Estimates for ideal, clean interfaces

We ran ML-estimated r²SCAN+rVV10 on rhombohedral KLaTe2 (0001) deposited on SnSe (100) (Pnma) and found that its work per unit area to separate the interface into two free surfaces is 0.3 J m-2.
We ran ML-estimated r²SCAN+rVV10 on the CuAl2-structured Ta2Si (112)–RuAl (110) interface (remark: this method has passed no lab check, and failed one on pairs that react) and found that its reversible work per unit area to separate the interface into two free surfaces is 4.2 J m-2.
We ran ML-estimated r²SCAN+rVV10 on cubic Li2S (110) deposited on orthorhombic LaInO3 (100) and found that its work per unit area to separate the interface into two free surfaces is 1.3 J m-2.
We ran ML-estimated r²SCAN+rVV10 on cubic NbC (100) deposited on D8m V5Si3 (110) and found that its work per unit area to separate the interface into two free surfaces is 3.9 J m-2.
We ran ML-estimated r²SCAN+rVV10 on cubic ZrIr3 (110) deposited on L10 NbIr (100) and found that its work per unit area to separate the interface into two free surfaces is 7.3 J m-2.
When hexagonal PtSb (10-10) deposited on fcc Co (100) is calculated with ML-estimated r²SCAN+rVV10, the work per unit area to separate the interface into two free surfaces is 2.4 J m-2.
We ran ML-estimated r²SCAN+rVV10 on hexagonal CdSe (11-20) deposited on rhombohedral MgAl2Se4 (0001) and found that its work per unit area to separate the interface into two free surfaces is 0.2 J m-2.
When cubic FeRh (110) deposited on rhombohedral ZnPtF6 (12-32) is calculated with ML-estimated r²SCAN+rVV10 (remark: this method failed a lab check: work of separation), the work per unit area to separate the interface into two free surfaces is 2.6 J m-2.
We ran ML-estimated r²SCAN+rVV10 on Ni(111) on B-ended AlB2(0001) (aluminium diboride structure) (remark: this method has passed no lab check, and failed one on pairs that react) and found that its reversible work per unit area to separate the interface into two free surfaces is 4.3 J m-2.
When tetragonal Ta4N5 (100) deposited on C40 NbGe2 (10-11) is calculated with ML-estimated r²SCAN+rVV10, the work per unit area to separate the interface into two free surfaces is 2.2 J m-2.
When orthorhombic K2PtS2 (001) deposited on pyrochlore Ca2Ta2O7 (110) is calculated with ML-estimated r²SCAN+rVV10, the work per unit area to separate the interface into two free surfaces is 0.5 J m-2.
We ran ML-estimated r²SCAN+rVV10 on monoclinic Ni3Sn4 (20-1) deposited on hexagonal CdS (10-10) (remark: this method failed a lab check: work of separation) and found that its work per unit area to separate the interface into two free surfaces is 1.1 J m-2.
We ran ML-estimated r²SCAN+rVV10 on cubic TiW (100) [bcc (100)] deposited on hexagonal WC (10-10) and found that its work per unit area to separate the interface into two free surfaces is 5.3 J m-2.
When the Al2O3 (01−12) (corundum type)–Al3Sc (111) interface is calculated with ML-estimated r²SCAN+rVV10 (remark: this method failed a lab check: a work of adhesion's change between two substrates), the reversible work per unit area to separate the interface into two free surfaces is 1.3 J m-2.
We ran ML-estimated r²SCAN+rVV10 on the anti-anatase-structured Mo2N (001)–Pb (001) interface (remark: this method has passed no lab check, and failed one on pairs that react) and found that its reversible work per unit area to separate the interface into two free surfaces is 1.7 J m-2.
We ran ML-estimated r²SCAN+rVV10 on Pm-3m HfIr3(100) on P63/mmc PtSb(10-10) and found that its work per unit area to separate the interface into two free surfaces is 3 J m-2.